Machine-learning estimates, not calculations

According to ML-predicted DFT (r2SCAN), diffusion of Si-site Ni via Si vacancies in 3C-silicon carbide (F$\bar{4}$3m, cubic) (q = 0) has a migration barrier of 4.56 eV.